1. Sr2GeO4 [Pnma], Ge vacancy, in the growth that favours it most: ML-r2SCAN with HSE06 band edges (remark: further charges may be stable) energy of defect formation with the Fermi level at the gap centre 4.71 eV